Approximate values from a learned model for possibly hypothetical materials (not first-principles results)

an ML model of a dielectric-dependent hybrid + SOC run on junction between KNb0.75Ta0.25O3 and K0.5Ag0.5Ta0.25Nb0.75O3 (substrate: Sr0.5Pb0.5Zr0.75Ti0.25O3(001)) (remark: this method failed a lab check) finished: barrier height for electrons going from KTa0.25Nb0.75O3 to K0.5Ag0.5Ta0.25Nb0.75O3 = 0.02 eV
an ML model of a dielectric-dependent hybrid + SOC run on junction between β-Ga1.5Al0.5O3 and β-In0.25Al0.75GaO3 (substrate: β-Al1.25In0.75O3(010)) (remark: this method failed a lab check) finished: barrier height for electrons going from β-Al0.5Ga1.5O3 to β-Al0.75In0.25GaO3 = 0.07 eV
an ML model of a dielectric-dependent hybrid + SOC run on junction between AgNbO3 and Pb0.5Ba0.5TiO3 (substrate: KTaO3(001)) (remark: this method failed a lab check) finished: barrier height for electrons going from AgNbO3 to Ba0.5Pb0.5TiO3 = 0.39 eV
an ML model of a dielectric-dependent hybrid + SOC run on junction between PbGe0.75Zr0.25O3 and CaSnO3 (substrate: Sr0.5Ca0.5SnO3(001)) (remark: this method failed a lab check) finished: barrier height for electrons going from PbZr0.25Ge0.75O3 to CaSnO3 = 0.29 eV
an ML model of a dielectric-dependent hybrid + SOC run on junction between Ca0.5Sr0.5SnO3 and La0.5Y0.5Ga0.5Sc0.5O3 (substrate: LaScO3(001)) (remark: this method failed a lab check) finished: barrier height for electrons going from Sr0.5Ca0.5SnO3 to La0.5Y0.5Ga0.5Sc0.5O3 = 2.67 eV
an ML model of a dielectric-dependent hybrid + SOC run on junction between PbHfO3 and KNb0.75Ta0.25O3 (substrate: La0.5Y0.5ScO3(001)) (remark: this method failed a lab check) finished: barrier height for electrons going from PbHfO3 to KTa0.25Nb0.75O3 = -1.00 eV
an ML model of a dielectric-dependent hybrid + SOC run on junction between AgSb0.25Nb0.75O3 and Ba0.5Pb0.5Hf0.75Ti0.25O3 (substrate: Sr0.5Pb0.5Hf0.5Sn0.5O3(001)) (remark: this method failed a lab check) finished: barrier height for electrons going from AgNb0.75Sb0.25O3 to Ba0.5Pb0.5Hf0.75Ti0.25O3 = 1.23 eV
an ML model of a dielectric-dependent hybrid + SOC run on β-AlGaO3/β-Al0.75In0.25GaO3 on β-Al0.5In0.25Ga1.25O3(010) (remark: this method failed a lab check) finished: barrier height for electrons going from β-AlGaO3 to β-Al0.75In0.25GaO3 = -0.55 eV
an ML model of a dielectric-dependent hybrid + SOC run on LaGa0.75Sc0.25O3/Sr0.5Ca0.5Sn0.25Ti0.75O3 on CaSnO3(001) (remark: this method failed a lab check) finished: barrier height for electrons going from LaGa0.75Sc0.25O3 to Sr0.5Ca0.5Sn0.25Ti0.75O3 = -2.54 eV
an ML model of a dielectric-dependent hybrid + SOC run on Sr0.5Ca0.5SnO3/La0.5Y0.5Ga0.25Sc0.75O3 on Ca0.5Pb0.5SnO3(001) (remark: this method failed a lab check) finished: barrier height for electrons going from Sr0.5Ca0.5SnO3 to La0.5Y0.5Ga0.25Sc0.75O3 = 2.55 eV
an ML model of a dielectric-dependent hybrid + SOC run on junction between NaTaO3 and Ag0.5K0.5NbO3 (substrate: Ba0.5Ca0.5SnO3(001)) (remark: this method failed a lab check) finished: barrier height for electrons going from NaTaO3 to K0.5Ag0.5NbO3 = -0.89 eV
an ML model of a dielectric-dependent hybrid + SOC run on junction between NaSb0.5Ta0.5O3 and LaY0.25Al0.75O3 (substrate: Na0.5Ag0.5Ta0.5Nb0.5O3(001)) (remark: this method failed a lab check) finished: barrier height for electrons going from NaTa0.5Sb0.5O3 to LaAl0.75Y0.25O3 = 1.48 eV